Estimates, from a fitted model

# ML-estimated formation enthalpy [eV per atom]; ML-estimated Debye temperature [K]; ML-estimated highest phonon frequency [cm^-1]
FeSe3, -0.30 277 306
CdCr₃O₁₀, -1.55 267 1011
LiTi₂AgCS₃, -1.06 346 746
Mg₃NiAs₂O₇, -2.18 473 819
W0.5Mo0.5C1.007 (space group P-6m2), -0.22 701 681
Pt₃Mo, -0.22 314 190
CaBi, -0.88 170 166
Rb₀.₄K₁.₆O, -1.28 266 249
La₂B₃, -0.50 413 730
GaO₃Sc, -3.11 614 702
CsGaBr₄ (cesium tetrabromogallate), -1.50 115 269
Pb2ClF3, -2.11 187 316
AgBBr₄, -0.60 116 686
Sn₀.₈Ge₀.₂₁Te, -0.31 182 97.4
SrCo4, 0.07 279 273
B3.822P0.4C, -0.28 1294 1218
NaAsH₂CO₅, -1.45 328 2574
SrHg₂S₂Cl₂, -1.24 169 337
K₃BH₆, -0.36 299 2228
Al₆Ga₃₁, -0.04 287 280
Sr0.8Ba0.2S, -2.43 298 234
Rb₂AgErF₆, -3.15 236 494
NiSb₂(H₄O₃)₆, -1.12 409 3342
NdN₄, -0.34 348 2197
Mn₄As₂O₁₉, -1.11 270 1034
Ca₄NbRhO₈, -2.88 502 748
Ca₂NF₀.₉₉Cl₀.₀₁, -2.26 503 515
K₃LaI₆, -1.69 116 151
RbCaI₃ (space group Pm-3m), -1.83 127 173
Er₂ZnS₄, -1.96 276 351
P₀.₀₉₂Nb₀.₈₂₈Te, -0.60 228 347
EuLu₂, -0.07 141 123